Crystal  Functional  Remark  Work of separation (WoS) [J/m2]
Re(0001) on BaSO4(100) (baryte structure)  ML-r2SCAN+rVV10  this method failed a lab check  0.65